Machine-learning estimates, not calculations

## TiO₂(100) [P4₂/mnm] covered by ZnV₂O₆(001)
estimated r2SCAN+rVV10 results
interface separation energy: 0.74 J/m^2

## TaN(10-11) [P-62m] covered by Hf₂S(0001)
estimated r2SCAN+rVV10 results
interface separation energy: 4.55 J/m^2

## P63/mmc Tm(0001) on P63/mmc SrIn2P2(0001)
estimated r2SCAN+rVV10 results
remark: this method failed a lab check: work of separation
interface separation energy: 2.46 J/m^2

## InSb(111)A covered by Er(0001)
estimated r2SCAN+rVV10 results
remark: this method failed a lab check: work of separation
interface separation energy: 2.21 J/m^2

## I-42d AgAlTe2(110) on Fm-3m LiCl(100)
estimated r2SCAN+rVV10 results
interface separation energy: 0.18 J/m^2

## RuSi(100) covered by Nb(110)
estimated r2SCAN+rVV10 results
remark: this method failed a lab check: work of separation
interface separation energy: 4.74 J/m^2

## LaScO₃(001) with an AgMg(110) overlayer
estimated r2SCAN+rVV10 results
remark: this method failed a lab check: a work of adhesion's change between two substrates
work of interfacial separation per unit area: 1.33 J/m^2

## RuP₂(101) covered by KN₃(001)
estimated r2SCAN+rVV10 results
interface separation energy: 0.87 J/m^2

## KBr(110) with a Zn(0001) overlayer
estimated r2SCAN+rVV10 results
remark: this method failed a lab check: a work of adhesion's change between two substrates
work of interfacial separation per unit area: 0.33 J/m^2

## LuPd(100) covered by ErMg(100)
estimated r2SCAN+rVV10 results
interface separation energy: 2.88 J/m^2

## As(0001) covered by HfN(100)
estimated r2SCAN+rVV10 results
interface separation energy: 1.31 J/m^2

## La₄O₄Se₃(110) covered by Na₂HgO₂(110)
estimated r2SCAN+rVV10 results
interface separation energy: 0.9 J/m^2

## Mg₃Nb₆O₁₁(0001) covered by TiSe₂(0001)
estimated r2SCAN+rVV10 results
remark: this method failed a lab check: work of separation
interface separation energy: 1.28 J/m^2

## V₃Ge(111) covered by Pt₂Te₃(0001)
estimated r2SCAN+rVV10 results
interface separation energy: 2.41 J/m^2

## Fm-3m LaMg3(110) on Pm-3m RuAl(110)
estimated r2SCAN+rVV10 results
interface separation energy: 3.08 J/m^2

## BiOI(001) covered by TiSi(110)
estimated r2SCAN+rVV10 results
remark: this method failed a lab check: work of separation
interface separation energy: 0.52 J/m^2

## TiAl₃(112) covered by LuMg(110)
estimated r2SCAN+rVV10 results
interface separation energy: 2.7 J/m^2

## TiAl(101) covered by LaNi₂(110)
estimated r2SCAN+rVV10 results
interface separation energy: 3.15 J/m^2

## LaYO₃(100) covered by Cu₂SnTe₃(010)
estimated r2SCAN+rVV10 results
remark: this method failed a lab check: work of separation
interface separation energy: 0.94 J/m^2

## Cu₂CdSiTe₄(001) covered by BaNbO₃(100)
estimated r2SCAN+rVV10 results
remark: this method failed a lab check: work of separation
interface separation energy: 0.95 J/m^2

## Ag₂ZnSnS₄(103) covered by CoB(001)
estimated r2SCAN+rVV10 results
remark: this method failed a lab check: work of separation
interface separation energy: 2.38 J/m^2

## In(101) covered by YPt₃(111)
estimated r2SCAN+rVV10 results
interface separation energy: 2.47 J/m^2

## GdScO₃(100) covered by ScRh₃(100)
estimated r2SCAN+rVV10 results
remark: this method failed a lab check: work of separation
interface separation energy: 1.95 J/m^2

## P63/mmc Lu(10-10) on Fm-3m Pt(100)
estimated r2SCAN+rVV10 results
interface separation energy: 6.01 J/m^2